Predictions of a model fitted to DFT (not simulated directly)

Within ML-r2SCAN+rVV10, Ga₇H₈F₃N (P2₁/c, No. 14) is found to have a predicted band gap of 2.8 eV.